Estimates for ideal, clean interfaces

[estimated r²SCAN+rVV10] film of Heusler Co2MnSn(111) on cubic GaN(111)A (remark: this method failed a lab check: work of separation): separation work = 3.77 J m-2
[estimated r²SCAN+rVV10] film of hexagonal Mg(0001) on cubic BaO(100) (remark: this method failed a lab check: work of separation): separation work = 0.63 J m-2
[estimated r²SCAN+rVV10] Hf(0001) on Si-terminated Mo5Si3(110) (W5Si3 structure) (remark: this method has passed no lab check, and failed one on pairs that react): ideal work of separation (W_sep) = 3.72 J m-2
[estimated r²SCAN+rVV10] film of orthorhombic Pt2Ge3(100) on CsCl-type TbZn(110): separation work = 3.03 J m-2
[estimated r²SCAN+rVV10] film of cubic ZrRu(110) on Td-WTe2(001): separation work = 1.71 J m-2
[estimated r²SCAN+rVV10] R-3 ZnSnF6(01-12) on Fm-3m CaS(100): separation work = 0.49 J m-2
[estimated r²SCAN+rVV10] film of hexagonal Zr5Al3C(10-10) on orthorhombic Ta5B6(010): separation work = 4.43 J m-2
[estimated r²SCAN+rVV10] Pnma SrRuO3(010) on R-3m CdCN2(01-12) (remark: this method failed a lab check: work of separation): separation work = 1.37 J m-2
[estimated r²SCAN+rVV10] film of cubic V3Sb(110) on cubic SrPd2(110): separation work = 3.64 J m-2
[estimated r²SCAN+rVV10] P4/mmm PdHg(111) on Pm-3m SrMg(100): separation work = 2.84 J m-2
[estimated r²SCAN+rVV10] film of cubic MgTe2(100) on rock-salt KI(100): separation work = 0.29 J m-2
[estimated r²SCAN+rVV10] film of orthorhombic SrZnO2(001) on tetragonal Bi2O2Te(112): separation work = 1.33 J m-2